Zn10Ga4FeCuRh2 [P4/mmm] by ML-r2SCAN → plasma energy 4.3 eV
In5Ga7Si2Ag [R-3m] by ML-r2SCAN → estimated energy gap 0.0 eV
YScZnGa [F-43m] by ML-r2SCAN → shear modulus μ 46 GPa
Nb2CuPd5W [P42/mcm] by ML-PBEsol with spin–orbit coupling → resistivity ρ at 300 K 16 uOhm cm
Cr(110)/Sr-terminated SrSnO3(010) by ML-r2SCAN+rVV10 with HSE06 band edges → Ec − EF at the interface 0.0 eV
Bi2Mo3S12 [P21/c], interstitial S by ML-r2SCAN with HSE06 band edges (remark: further charges may be stable) → charge-state transition level (0/+) referenced to the VBM 0.5 eV
Sr3Pd2Fe9 [C222] by ML-r2SCAN → plasma energy 2.6 eV
hexagonal Hf7CrAl4N4 (hafnium chromium aluminum nitride) [P63mc] by ML-r2SCAN → bulk modulus B 163 GPa